Rh2SnInBa2 [Pnma, #62]
functional: ML-r2SCAN+D3
G-modulus: 17.7 GPa

IrO2(110)/1L antimonene contact
functional: ML-r2SCAN+rVV10
unrelaxed interfacial cleavage energy: 2.43 J/m2